## Na2LiB15H29N3 (space group Pmmn)
ML-r2SCAN+rVV10 results
bulk elastic modulus: 13.7 GPa

## C$_{5}$H$_{11}$NNiO$_{7}$S (space group P2$_{1}$)
ML-r2SCAN+rVV10 results
bulk elastic modulus: 26.9 GPa

## BiHfY (space group P4/nmm)
ML-DFT-r2SCAN results
bulk elastic modulus: 77 GPa

## Ag-Zn compound AgZn$_{4}$ (space group I4/m)
ML-DFT-r2SCAN results
bulk elastic modulus: 96 GPa